Machine-learning estimates, not calculations

Compound; Method; Remark; Work of separation W_sep [J m⁻²]
Ta6S(001)/PtTe2(0001) interface; estimated r2SCAN+rVV10; -; 2.55
Cmcm LaRh(001) on Pmmn Ag3Sn(001); estimated r2SCAN+rVV10; -; 1.94
cubic SrZrO3(100)/CuGaO2(11-20) interface; estimated r2SCAN+rVV10; -; 1.54
Fm-3m TaC(100) on Pmn21 Cu3PSe4(110); estimated r2SCAN+rVV10; this method failed a lab check: work of separation; 0.73
BaSe3(100)/InGaZnO4(11-20) interface; estimated r2SCAN+rVV10; -; 0.84
TaRu(101)/Nd2O2Te(103) interface; estimated r2SCAN+rVV10; this method failed a lab check: work of separation; 1.88
SnO2(110) (rutile structure) with an In(101) overlayer; estimated r2SCAN+rVV10; this method failed a lab check: a work of adhesion's change between two substrates; 1.29
AuSn4(010)/ThSe2(100) interface; estimated r2SCAN+rVV10; this method failed a lab check: work of separation; 0.47
PdSi(011) (MnP structure) with a Ga(010) overlayer; estimated r2SCAN+rVV10; this method has passed no lab check, and failed one on pairs that react; 2.02
BaF2(111)/FeGa3(111) interface; estimated r2SCAN+rVV10; -; 0.56
PdAs2(100)/FePt(001) interface; estimated r2SCAN+rVV10; -; 3.28
Mo3Te4(10-11)/GaF3(01-12) interface; estimated r2SCAN+rVV10; this method failed a lab check: work of separation; 0.51
NbTe2(20-1)/PtSe2(0001) interface; estimated r2SCAN+rVV10; -; 0.4
TlF(100)/BiAlO3(11-20) interface; estimated r2SCAN+rVV10; -; 0.4
MoN(10-10)/Na(110) interface; estimated r2SCAN+rVV10; -; 1.31
LaPt2(100)/SrPd2(100) interface; estimated r2SCAN+rVV10; -; 3.36